Estimates, from a fitted model

# ML-estimated band gap energy [eV]; ML-estimated melting point [kelvins]; ML-estimated energy of formation [eV/atom]
NiSb6Se8I4 = 1.18, 753, -0.26
Li₂ZrSi₅O₁₃ = 7.24, 1514, -3.2
Si₀.₉₆Cu₂Sn₀.₀₄S₃ = 2.30, 1183, -0.55
Mn0.97Co0.03Se = 2.99, 1582, -0.80
Ca₇Ge₆In₆O₂₈ = 4.29, 1965, -2.5
Tl₃AuIrCl₁₀ = 1.67, 575, -0.8
I4/m Sr₂LaNbS₆ = 1.62, 1652, -1.9
AlAgBr₄ = 4.56, 504, -1.1
AlSi₀.₈Ge₀.₂P₃ = 1.36, 1307, -0.42
CsB₃Se₅ = 2.69, 851, -0.50
Bi₀.₈In₁.₂Se₃ = 0.95, 1008, -0.47
BaTiN₂ = 1.64, 1951, -1.5
CuSiS₃ = 2.53, 1017, -0.63
Hf₀.₁Te₀.₉O₂ = 3.81, 1078, -1.4
TlSi₃PS₉ = 3.02, 937, -0.65
NiBr₂O₆ = 3.88, 678, -0.25
SrMg₁.₉₅Cd₀.₀₅Sb₂ = 1.27, 1485, -0.8
F-43m Zn₀.₉₈Hg₀.₀₂O = 2.88, 1985, -1.7
CuSO₃ = 3.18, 694, -1.1
CP₂.₈₈Ta₀.₁₂N₂I₁₃ = 1.92, 426, -0.04
Mg₃PAs = 1.39, 1690, -0.8
Mn0.15Zn0.85S = 3.49, 1634, -1.0
Cu₂Si(AuS₂)₂ = 2.04, 1116, -0.36
KH₂(BrO₃)₃ = 5.19, 467, -0.44